I3Br9Cl4 (space group I41cd) | ML-HSE06 | predicted band gap: 2.36 eV
ZnSiAsSb (space group Cc, monoclinic) | ML-DD-RSH-CAM with spin-orbit coupling | predicted band gap: 1.09 eV
C8H2ClIO2S2Se2 (space group Pc) | ML-HSE06 | predicted band gap: 2.28 eV
U2NpO6 (uranium neptunium oxide) (space group P-3m1, trigonal) | ML-HSE06 | predicted band gap: 1.62 eV
Sr2LaV3O9 (strontium lanthanum vanadium oxide) (space group C2/m, monoclinic) | ML-GW (G₀W₀@r2SCAN) | predicted band gap: 0.57 eV
Ca4Si3S10 (space group I4/mmm, tetragonal) | ML-HSE06 | predicted band gap: 3.28 eV
BiInCl6 (space group C2) | ML-HSE06 | predicted band gap: 4.52 eV
Al9Si3Ni3P5N10 (space group Pmma, orthorhombic) | ML-HSE06 | predicted band gap: 0.38 eV
Ca5YS6 (space group C2/m) | ML-HSE06 | predicted band gap: 0.00 eV
Cu2SnSiSe4 (space group P3121, trigonal) | ML-HSE06 | predicted band gap: 1.73 eV
orthorhombic KSCN | ML-HSE06 | predicted band gap: 5.36 eV
MnFe2Si6As6 (space group Pnnm, orthorhombic) | ML-G0W0 with spin-orbit coupling | predicted band gap: 0.81 eV
CaGa8Sn7F40 (space group C2) | ML-HSE06 | predicted band gap: 5.27 eV
PdSi3O8 (space group Cmmm, orthorhombic) | ML-HSE06 | predicted band gap: 2.81 eV
Nd2S3 (neodymium sulfide) (space group C2/m, monoclinic) | ML-HSE06 (remark: 4f levels left out) | predicted band gap: 2.35 eV
SrCa2SnS4 (strontium calcium tin sulfide) (space group C2, monoclinic) | ML-HSE06 | predicted band gap: 2.14 eV
BaAg2GeTe2S2 (space group C2, monoclinic) | ML-HSE06 | predicted band gap: 0.89 eV
Ba2Sb6O11 (space group R-3c, rhombohedral) | ML-HSE06 | predicted band gap: 3.65 eV
NaSr5GdMg5O12 (space group P21/m, monoclinic) | ML-HSE06 | predicted band gap: 4.63 eV
LuBe2CuTe4 (lutetium beryllium copper telluride) (space group Cmc21, orthorhombic) | ML-DD-r2SCANH with spin-orbit coupling | predicted band gap: 1.40 eV
Y2Mo2Rh2WO14 (space group P21, monoclinic) | ML-HSE06 | predicted band gap: 1.80 eV
KLiBiBr5 (potassium lithium bismuth bromide) (space group C2/c, monoclinic) | ML-DD-r2SCANH with spin-orbit coupling | predicted band gap: 4.17 eV
K2Pa2O5F2 (space group I4/mmm) | ML-HSE06 | predicted band gap: 4.74 eV
NaGaCl2F2 (space group Cmcm, orthorhombic) | ML-HSE06 | predicted band gap: 5.75 eV
NaGdBr4 (sodium gadolinium bromide) (space group P-1, triclinic) | ML-HSE06 | predicted band gap: 4.68 eV
RbNaPbS3 (rubidium sodium lead sulfide) (space group P42/mcm, tetragonal) | ML-HSE06 | predicted band gap: 1.93 eV
Si5As6Se25 (space group P1) | ML-HSE06 | predicted band gap: 2.08 eV
AlCrGeO6 (space group P42nm, tetragonal) | ML-HSE06 | predicted band gap: 1.22 eV
AcYI3Br3 (space group R3, rhombohedral) | ML-HSE06 | predicted band gap: 4.43 eV
YFeSb2O6 (space group P-31c, trigonal) | ML-HSE06 | predicted band gap: 2.74 eV
LiBiSiO4 (space group I-4, tetragonal) | ML-HSE06 | predicted band gap: 4.75 eV
Li5MgIn2 (space group I4/mmm) | ML-HSE06 | predicted band gap: 0.00 eV